ML-r2SCAN meta-GGA gives Rh2IrNiAlMn (No. 11) a shear modulus of elasticity of 101 GPa.
ML-r2SCAN meta-GGA gives YCo3Si7 (R-3c) a shear modulus of elasticity of 124 GPa.
ML-r2SCAN meta-GGA gives ScZn5 (C2/m) a shear modulus of elasticity of 46.2 GPa.
ML-r2SCAN meta-GGA gives SnNb8BP2S5 (No. 115) a shear modulus of elasticity of 47.2 GPa.